Predictions of a model fitted to DFT for possibly hypothetical materials:

formula, symmetry, method, result
Al₅Co, I4/mcm, "ML-r²SCAN, from the Fermi surface", average Drude plasma frequency 2.79 eV
Ga₅ZnRh₆, Cmmm, ML-r2SCAN meta-GGA, free-carrier plasma frequency 4.78 eV